C11H19NO4 (P1)
functional: ML-r2SCANh
static dielectric constant: 3.6

AlO(NbO4) (P4/n)
functional: ML-r2SCAN+rVV10, with HSE06's ε∞
static dielectric constant: 10

Cu2ThSe3 (Cmcm)
functional: ML-r2SCANh
static dielectric constant: 16

SnIn2S4 (Fd-3m)
functional: ML-r2SCAN and HSE06
static dielectric constant: 19

BaSrYNbO6 (P42/n)
functional: ML-r2SCAN meta-GGA
static dielectric constant: 41

Ba2ZnO3 (Cmc21)
functional: ML-r2SCAN meta-GGA
static dielectric constant: 17

SrMn5Cr2Si3O17 (P1)
functional: ML-r2SCAN+U, with HSE06's ε∞
static dielectric constant: 12

LiMgAlP2 (Pnma)
functional: ML-r2SCAN meta-GGA
static dielectric constant: 14